These calculated values have been blurred a little, so none is exact

InP, Cl on interstitial sites in charge state -1, zinc-blende; approximate r2SCAN; migration barrier (in all three dimensions): 0.85 eV